Estimates for ideal, clean interfaces

surrogate r2SCAN+rVV10 run on YbPd(110) (Pm-3m)/ZnS(110) (F-43m) interface (remark: this method failed a lab check: work of separation) finished: interface separation energy = 1.4 J/m²
surrogate r2SCAN+rVV10 run on PdCu3(100) (Pm-3m)/Pd3S(001) (Cmcm) interface finished: interface separation energy = 3.1 J/m²
surrogate r2SCAN+rVV10 run on Fd-3m Ge(110) on Pnma LaLuO3(100) finished: interface separation energy = 1.4 J/m²
surrogate r2SCAN+rVV10 run on Fddd TiSi2(111) on P63/mmc Sm(0001) finished: interface separation energy = 2.7 J/m²
surrogate r2SCAN+rVV10 run on SnTe(110) (Fm-3m)/RbI(110) (Fm-3m) interface finished: interface separation energy = 0.2 J/m²
surrogate r2SCAN+rVV10 run on Al(111) (Fm-3m)/ZrB2(11-20) (P6/mmm) interface finished: interface separation energy = 3.3 J/m²
surrogate r2SCAN+rVV10 run on MgGeP2(110) (I-42d)/GaN(110) (F-43m) interface finished: interface separation energy = 1.4 J/m²
surrogate r2SCAN+rVV10 run on RuAl(110) on B-ended ReB2(0001) (rhenium diboride structure) (remark: this method has passed no lab check, and failed one on pairs that react) finished: work of interfacial separation per unit area = 3.7 J/m²
surrogate r2SCAN+rVV10 run on Mg3NF3(100) (Pm-3m)/Ag2BaS2(10-11) (P-3m1) interface finished: interface separation energy = 0.8 J/m²
surrogate r2SCAN+rVV10 run on P63/mmc Ti3SiC2(0001) on Fm-3m Rb2O(111) (remark: this method failed a lab check: work of separation) finished: interface separation energy = 0.7 J/m²
surrogate r2SCAN+rVV10 run on Ta(111) (Im-3m)/ZrIr3(100) (Pm-3m) interface finished: interface separation energy = 6 J/m²
surrogate r2SCAN+rVV10 run on R-3m PdCoO2(0001) on Fm-3m NiSi2(111) finished: interface separation energy = 4.9 J/m²
surrogate r2SCAN+rVV10 run on YSi2(10-10) (P6/mmm)/ThN(100) (Fm-3m) interface finished: interface separation energy = 1.9 J/m²
surrogate r2SCAN+rVV10 run on P4/mmm FePt(001) on Fm-3m HfN(100) finished: interface separation energy = 2.8 J/m²
surrogate r2SCAN+rVV10 run on Ca(001)–Ta2O5(100) interface (remark: this method failed a lab check: a work of adhesion's change between two substrates) finished: work of interfacial separation per unit area = 1.7 J/m²
surrogate r2SCAN+rVV10 run on FeCo(110) (Pm-3m)/Bi(0001) (R-3m) interface finished: interface separation energy = 1.4 J/m²
surrogate r2SCAN+rVV10 run on In(101) (I4/mmm)/GaF3(10-14) (R-3c) interface (remark: this method failed a lab check: work of separation) finished: interface separation energy = 0.5 J/m²
surrogate r2SCAN+rVV10 run on CoPt(101) (P4/mmm)/CuInS2(101) (I-42d) interface (remark: this method failed a lab check: work of separation) finished: interface separation energy = 1.8 J/m²
surrogate r2SCAN+rVV10 run on CuAu(001) (P4/mmm)/BAs(100) (F-43m) interface (remark: this method failed a lab check: work of separation) finished: interface separation energy = 2.5 J/m²
surrogate r2SCAN+rVV10 run on Ca3Ti2O7(100) (Cmc21)/RbF(100) (Fm-3m) interface finished: interface separation energy = 1 J/m²
surrogate r2SCAN+rVV10 run on HfO2(100) (P42/nmc)/Sb2Te2Se(0001) (R-3m) interface finished: interface separation energy = 0.5 J/m²
surrogate r2SCAN+rVV10 run on NbIr3(110) (Pm-3m)/Ti2AlC(0001) (P63/mmc) interface finished: interface separation energy = 6.2 J/m²
surrogate r2SCAN+rVV10 run on Fm-3m InTe(110) on P212121 Ag2SiO3(011) (remark: this method failed a lab check: work of separation) finished: interface separation energy = 1.4 J/m²
surrogate r2SCAN+rVV10 run on V3B2(201) (P4/mbm)/NiFe2O4(100) (Imma) [spinel (110)] interface (remark: this method failed a lab check: work of separation) finished: interface separation energy = 3.1 J/m²